Surrogate-model predictions

I4/mmm ZrH2(112) on Fddd RuGa2(111) by surrogate r²SCAN+rVV10 (remark: this method failed a lab check: work of separation) -> separation work 2.28 J m⁻²
TiSi2(001) [Cmcm]/SrS2(112) [I4/mcm] interface by surrogate r²SCAN+rVV10 (remark: this method failed a lab check: work of separation) -> separation work 1.14 J m⁻²
InGaP2(112) [P-4m2] [zincblende (110)]/CdTe(110) [F-43m] interface by surrogate r²SCAN+rVV10 -> separation work 0.5 J m⁻²
ScGe2(001) [Cmcm]/SrS(100) [Fm-3m] interface by surrogate r²SCAN+rVV10 (remark: this method failed a lab check: work of separation) -> separation work 0.62 J m⁻²
Na(110) on MgF2(101) (rutile structure) by surrogate r²SCAN+rVV10 (remark: this method failed a lab check: a work of adhesion's change between two substrates) -> ideal work of separation (W_sep) 0.41 J m⁻²
MgAg(100) [Pm-3m]/CoS2(100) [Pa-3] interface by surrogate r²SCAN+rVV10 -> separation work 2 J m⁻²
ZrW2(111) [Fd-3m]/PdCu3(111) [Pm-3m] interface by surrogate r²SCAN+rVV10 -> separation work 4.42 J m⁻²
Pnma LaRhO3(001) on P-3m1 Ho2O2Se(01-11) by surrogate r²SCAN+rVV10 -> separation work 1.38 J m⁻²
TiAl-ended Ti3AlC(001)–Al3Sc(111) interface by surrogate r²SCAN+rVV10 (remark: this method has passed no lab check, and failed one on pairs that react) -> ideal work of separation (W_sep) 2.53 J m⁻²
Ru(0001) [P63/mmc]/Al(111) [Fm-3m] interface by surrogate r²SCAN+rVV10 -> separation work 4.42 J m⁻²
Ni3C(01-12) [R-3c]/YAg(111) [Pm-3m] interface by surrogate r²SCAN+rVV10 -> separation work 3.91 J m⁻²
Ti-ended Ti3AlC2(0001)–Li(110) interface by surrogate r²SCAN+rVV10 (remark: this method has passed no lab check, and failed one on pairs that react) -> ideal work of separation (W_sep) 1.93 J m⁻²
PtSn(10-10) [P63/mmc]/CuInS2(101) [I-42d] interface by surrogate r²SCAN+rVV10 (remark: this method failed a lab check: work of separation) -> separation work 1.05 J m⁻²
Ta(111) [Im-3m]/TiAlN2(001) [P4/mmm] [rock salt (100)] interface by surrogate r²SCAN+rVV10 -> separation work 3.1 J m⁻²
V2C(110) [Pbcn]/InTaO4(010) [P2/c] interface by surrogate r²SCAN+rVV10 (remark: this method failed a lab check: work of separation) -> separation work 3.1 J m⁻²
Ta5N6(0001) [P63/mcm]/K2O(111) [Fm-3m] interface by surrogate r²SCAN+rVV10 (remark: this method failed a lab check: work of separation) -> separation work 1.45 J m⁻²
Cr2AlC(0001) [P63/mmc]/AlSb(111)B [F-43m] interface by surrogate r²SCAN+rVV10 (remark: this method failed a lab check: work of separation) -> separation work 3.41 J m⁻²
Ti-ended Ti2SC(0001)–Pt(001) interface by surrogate r²SCAN+rVV10 (remark: this method has passed no lab check, and failed one on pairs that react) -> ideal work of separation (W_sep) 6.54 J m⁻²
Sb(01-15) [R-3m]/ScPd3(100) [Pm-3m] interface by surrogate r²SCAN+rVV10 -> separation work 2.28 J m⁻²
AlTaO4(010) [Pbcn]/Ca2Si(100) [Pnma] interface by surrogate r²SCAN+rVV10 -> separation work 1.35 J m⁻²
ZnS(111)B [F-43m]/YI3(0001) [R-3] interface by surrogate r²SCAN+rVV10 -> separation work 0.27 J m⁻²
HgIn(10-14) [R-3m]/LaPd3(100) [Pm-3m] interface by surrogate r²SCAN+rVV10 -> separation work 2.78 J m⁻²
I4/m Ti5Se4(110) on C2/c ZrMo2O8(20-1) by surrogate r²SCAN+rVV10 (remark: this method failed a lab check: work of separation) -> separation work 1.56 J m⁻²
Co2Si(100) [Pnma]/Pt(110) [Fm-3m] interface by surrogate r²SCAN+rVV10 -> separation work 4.38 J m⁻²